Estimated by a model fitted to DFT

- rutile SnO2 [P42/mnm], Mg on Sn's site next to Si on Sn's site: ML-estimated HSE06 binding energy (positive if they attract) (between neutral defects) 0.93 eV